| crystal | space group | case | theory | result |
|---|---|---|---|---|
| Gd(SH)S | Pm | evaluated at temperature T = 300 K | ML-r2SCAN | kL (no isotope scattering) 4 W/(m·K) |
| SiOSe | P21/m | at 300 K | ML-r2SCAN+rVV10 | kL (no isotope scattering) 9 W/(m·K) |
| cesium thallium gallium antimonide (Cs6TlGaSb4) | I222 | evaluated at temperature T = 300 K | ML-r2SCAN+rVV10 | kL (no isotope scattering) 0.29 W/(m·K) |
| CdAlSbTe | R3m | - | ML-r2SCAN | isotope-pure κph at T = 300 K, averaged over directions (BTE, r2SCAN) 9 W/(m·K) |
| CdSnTe2 | R3m | temperature: 300 | ML-r2SCAN+rVV10 | isotope-pure κph at T = 300 K, averaged over directions (BTE, r2SCAN) 1.3 W/(m·K) |
| europium zinc sulfide (Eu2ZnS4) | Pnma | evaluated at temperature T = 300 K | ML-r2SCAN | kL (no isotope scattering) 2.9 W/(m·K) |
| francium erbium thulium sulfide (Fr5Er2Tm3S10) | R-3m | evaluated at temperature T = 300 K | ML-r2SCAN+rVV10 | kL (no isotope scattering) 2.5 W/(m·K) |
| calcium magnesium molybdenum oxide (CaMgMoO4) | Cm | - | ML-r2SCAN | isotope-pure κph at T = 300 K, averaged over directions (BTE, r2SCAN) 8 W/(m·K) |
| rubidium silver gallium telluride (RbAgGa2Te4) | C2/c | temperature: 300 | ML-r2SCAN | isotope-pure κph at T = 300 K, averaged over directions (BTE, r2SCAN) 0.4 W/(m·K) |
| gadolinium bismuth oxide (GdBi3O6) | P21/c | evaluated at temperature T = 300 K | ML-r2SCAN | kL (no isotope scattering) 1.3 W/(m·K) |
| ordered Hg0.25Zn0.75Te | P-4m2 | evaluated at temperature T = 300 K | ML-r2SCAN+rVV10 | kL (no isotope scattering) 2.5 W/(m·K) |
| HfMn4FeSnO11 | P-1 | at 300 K | ML-r2SCAN+U | kL (no isotope scattering) 5 W/(m·K) |
| ordered Ba0.6875Sr0.25Ca0.0625O | I4/mmm | evaluated at temperature T = 300 K | ML-r2SCAN | kL (no isotope scattering) 1.7 W/(m·K) |
| Ba2AlGeN | P21/m | evaluated at temperature T = 300 K | ML-r2SCAN | kL (no isotope scattering) 2.8 W/(m·K) |
| Mg2Ga4Te3As3I19 | I41md | evaluated at temperature T = 300 K | ML-r2SCAN+rVV10 | kL (no isotope scattering) 0.28 W/(m·K) |
| Na4Ta3NbO12 | R3 | at 300 K | ML-r2SCAN | kL (no isotope scattering) 3.0 W/(m·K) |
| CoGa7Si8O28 | P1 | evaluated at temperature T = 300 K | ML-r2SCAN | kL (no isotope scattering) 8 W/(m·K) |
| Ge3N4 | Pnma | temperature: 300 | ML-r2SCAN | isotope-pure κph at T = 300 K, averaged over directions (BTE, r2SCAN) 45 W/(m·K) |
| zinc tantalum nitride (Zn2TaN3) | Cmc21 | evaluated at temperature T = 300 K | ML-r2SCAN | kL (no isotope scattering) 24 W/(m·K) |
| Cs2CeV2SnSe12 | P212121 | - | ML-r2SCAN | isotope-pure κph at T = 300 K, averaged over directions (BTE, r2SCAN) 0.4 W/(m·K) |
| YCuTe2 | Pnma | at 300 K | ML-r2SCAN+rVV10 | kL (no isotope scattering) 1.3 W/(m·K) |
| CdSb4S9 | R3 | - | ML-r2SCAN | isotope-pure κph at T = 300 K, averaged over directions (BTE, r2SCAN) 1.2 W/(m·K) |
| rubidium calcium oxide (Rb2CaO2) | Pc | evaluated at temperature T = 300 K | ML-r2SCAN | kL (no isotope scattering) 1.1 W/(m·K) |
| rubidium gallium sulfide (Rb3GaS3) | C2/m | evaluated at temperature T = 300 K | ML-r2SCAN+rVV10 | kL (no isotope scattering) 0.6 W/(m·K) |